Throughout this document, values are a machine-learned model's estimates of what the named functional would produce, not calculations or measurements. Some random noise has been added.

The ML-estimated HSE06 number for the neutral-pair binding energy (positive when the pair is more stable than its separate neutral parts) of an interstitial N atom adjacent to the Na-on-In substitution in InGaZnO4 is 2.2 eV.
Modelling an empty Ti lattice site as a nearest neighbour of Br on the O sublattice in TiO2 (P42/mnm) with ML-estimated HSE06, one finds that the neutral-state binding energy is 5.5 eV.
Property: binding energy (energy released when two neutral defects form a neutral pair); system: F at an interstitial site with a single Cl atom replacing C as its nearest neighbour in SiC (P63mc); ML-estimated HSE06 value: about 3.3 eV.
According to ML-estimated HSE06, the defect-pair binding energy for Li at a site normally held by Ti immediately neighbouring a single P atom replacing Sr in SrTiO3 (I4/mcm) (remark: all defects neutral) equals 4.6 eV.
Our ML-estimated HSE06 estimate of the pair binding strength (energy by which the neutral pair lies below its separate neutral constituents) for Br occupying one S site directly beside P substituting for S in bulk 2H-MoS2 is about 1.33 eV.
[ML-estimated HSE06] The pair binding energy (energy of the isolated neutral defects minus that of the neutral pair) for a defect pair in GaP (F-43m) with the La_Ga substitutional defect next to an interstitial Co atom is 0.8 eV.
